Machine-learning estimates for possibly hypothetical materials

At the ML model of an optimally tuned hybrid with spin-orbit coupling level, AgCdGaS3 (space group Cm) shows an estimated band gap of 1.97 eV. At the ML-HSE06 hybrid DFT level, Ba2TaNbO6 (space group Fm-3m) shows an estimated band gap of 0.00 eV. According to ML-HSE06 hybrid DFT, BaLa2ZnO5 (space group Pnma) has an estimated band gap of 4.46 eV. According to ML-HSE06 hybrid DFT, Fr2RbCrF6 (space group Fm-3m) has an estimated band gap of 5.88 eV. According to ML-G0W0 with spin-orbit coupling, Zn7Cd3Cu3O13 (space group Pmn21) has an estimated band gap of 1.49 eV. According to ML-HSE06 hybrid DFT, Ac2GaAlO6 (space group C2/m) has an estimated band gap of 5.58 eV. According to ML-HSE06 hybrid DFT, MgBiAsO4 (space group Imma) has an estimated band gap of 3.02 eV. At the ML-HSEsol level, Ag8GaIn7Te16 (space group I-4) shows an estimated band gap of 1.01 eV. According to ML-HSE06 hybrid DFT, YBi2MnO6 (space group P1) has an estimated band gap of 2.87 eV. According to ML-HSE06 hybrid DFT, NaBO2 (space group P41212) has an estimated band gap of 6.86 eV. According to ML-HSE06 hybrid DFT, SnMnNCl (space group Pmmn) has an estimated band gap of 1.18 eV. According to ML-HSE06 hybrid DFT, SrSiP2 (space group P21/c) has an estimated band gap of 1.72 eV. According to ML-HSE06 hybrid DFT, Sr3ZrO5 (space group Pnma) has an estimated band gap of 4.97 eV. At the ML-HSE06 hybrid DFT level, La2CrRh4Sb3 (space group P-4m2) shows an estimated band gap of 0.00 eV. At the ML-HSE06 hybrid DFT level, Mg2HgTe3 (space group Cmc21) shows an estimated band gap of 2.16 eV. According to ML-HSE06 hybrid DFT, HfZrSnC (space group P-6m2) has an estimated band gap of 0.00 eV. At the ML-HSE06 hybrid DFT level, Hg2PaBr5 (space group I-43m) shows an estimated band gap of 1.41 eV. At the ML model of an optimally tuned hybrid with spin-orbit coupling level, Ca3GeN3 (space group R-3) shows an estimated band gap of 1.60 eV. At the ML-HSE06 hybrid DFT level, Ag5Br5F2 (space group P-62m) shows an estimated band gap of 0.00 eV. At the ML-HSE06 hybrid DFT level, C5H10Cl2O2 (space group P-1) shows an estimated band gap of 6.57 eV. According to ML-HSE06 hybrid DFT, Ti5V3Cr2F30 (space group P-31c) has an estimated band gap of 0.97 eV. At the ML-HSE06 hybrid DFT level, KLiBiF6 (space group P31c) shows an estimated band gap of 1.66 eV. According to ML-HSE06 hybrid DFT, KNa3(O2)4 (space group C2/m) has an estimated band gap of 1.46 eV. At the ML-G0W0 with spin-orbit coupling level, Si4TeSO6 (space group P42nm) shows an estimated band gap of 5.82 eV.